Compound, Symmetry, Method, SOC-corrected cohesive energy [eV per atom]
Sr3Nb6Co6As3C2N11, Pmm2, ML-r2SCAN, 5.6